WTiOx glass (W:Ti = 91:9) was studied in ML-r²SCAN (remark: a learned potential made the glass), where its static relative permittivity equals 12.7.